Estimated by a model fitted to DFT

estimated DFT-r2SCAN run on fluorite-type cobalt disilicide, vacancy-mediated I diffusion on the Co sublattice finished: migration barrier = 2.93 eV
ML-estimated DFT-HSE06 run on rhombohedral yttrium oxyfluoride, Ta_i diffusion, q=+5 finished: migration barrier = 2.54 eV
ML-estimated DFT-HSE06 run on wurtzite ZnO (space group P63mc), Li on Zn's site next to Ni on Zn's site finished: complex binding energy for (Li_Zn-Ni_Zn) (q = 0) from Li_Zn (q = -1) + Ni_Zn (q = +1) (> 0 is attractive) = 0.6 eV
ML-DFT-HSE06 run on GaP (gallium(III) phosphide), vacancy-mediated As diffusion on the P sublattice, q=-1 finished: migration barrier = 2.87 eV
ML-DFT-HSE06 run on bulk 2H-molybdenum disulphide, Cl_i diffusion, q=-1 finished: migration barrier = 0.96 eV
ML-DFT-HSE06 run on corundum (aluminum oxide), Si incorporated on the Al sublattice neighboring Sn incorporated on the Al sublattice (remark: shallow levels aren't counted) finished: (0/2-) level's depth below the conduction band minimum = 1.22 eV
ML-predicted DFT-HSE06 run on wurtzite AlN (space group P63mc), Li on Al's site next to interstitial N finished: complex binding energy for (Li_Al-N_i) (q = +2) from Li_Al (q = 0) + N_i (q = +2) (> 0 is attractive) = 3.26 eV
ML-estimated DFT-HSE06 run on GaAs (gallium(III) arsenide), Hf incorporated on the Ga sublattice neighboring Zn incorporated on the Ga sublattice finished: complex binding energy for neutral defects (> 0 is attractive) = 1.67 eV
estimated DFT-HSE06 run on quartz (silicon dioxide) (space group P3221), vacancy on the O sublattice neighboring the Fe interstitial finished: complex binding energy for neutral defects (> 0 is attractive) = 0.63 eV
ML-DFT-r2SCAN run on bulk 2H-tungsten disulphide, Nb_i diffusion, q=+1 finished: migration barrier = 1.46 eV
ML-estimated DFT-HSE06 run on diamond cubic Si (space group Fd-3m), Ti on Si's site next to interstitial F finished: complex binding energy for (Ti_Si-F_i) (q = +1) from Ti_Si (q = 0) + F_i (q = +1) (> 0 is attractive) = 0.64 eV
ML-DFT-HSE06 run on 4H-silicon carbide, Sn incorporated on the C sublattice neighboring Te incorporated on the Si sublattice finished: complex binding energy for EF at the VBM (> 0 is attractive) = -0.75 eV